{"formula": "Na2Ga(SeO4)2·2H2O", "sg": "P-1", "xc": "ML-r2SCAN+U", "remark": "without LO-TO splitting", "highest zone-center phonon frequency [cm-1]": 3669}
{"formula": "RbMg7Ta7Nb8O45", "sg": "Pca2_1", "case": "(100) slab, from the bulk band edges", "xc": "ML-HSE06", "ionization energy [eV]": 7.60}
{"formula": "amorphous Se41Sr39Al20 oxynitride with 9% N", "xc": "ML-r²SCAN", "remark": "a learned potential made the glass", "formation energy [eV/atom]": -2.39}
{"formula": "non-crystalline In25.4Si7.3Al5.8O61.5", "xc": "ML-r²SCAN", "remark": "a learned potential made the glass", "static dielectric constant": 12.5}
{"formula": "Td-WTe2–single-layer SnSe2 interface", "xc": "ML-r2SCAN+rVV10 with HSE06 band edges", "remark": "this method failed a lab check", "electron barrier [eV]": 0.21}
{"formula": "ScAuAl2", "sg": "Cmcm", "case": "(001) surface", "xc": "ML-r2SCAN+rVV10", "work function [eV]": 4.30}
{"formula": "InAsS", "sg": "P2_1/m", "xc": "ML-r²SCAN", "bulk modulus [GPa]": 56}
{"formula": "strontium zinc oxide (SrZnO2)", "sg": "Pnma", "case": "chlorine substituting for oxygen (Cl_O), in the growth regime where the defect forms most readily", "xc": "ML-r2SCAN with HSE06 band edges", "remark": "further charges may be stable", "formation energy with Fermi level in mid gap [eV]": 1.00}
{"formula": "Na2PtO2(011) on top of CaF2(110), fit 2", "xc": "ML-r2SCAN+rVV10", "remark": "this method failed a lab check", "work of separation [J/m²]": 0.90}
{"formula": "PtCoO2(01−12) (delafossite structure)/In(101) interface", "xc": "ML-r2SCAN+rVV10", "remark": "this method failed a lab check", "work of separation [J/m²]": 1.77}
{"formula": "Cd3Ga on amorphous Al2O3", "xc": "ML-r²SCAN", "remark": "a learned potential made the glass; this method failed a lab check", "effective work function [eV]": 3.83}
{"formula": "Ta6Nb5Al", "sg": "Immm", "case": "niobium interstitial migration, path: the easiest", "xc": "ML-r2SCAN on a learned potential's paths", "migration barrier [eV]": 0.24}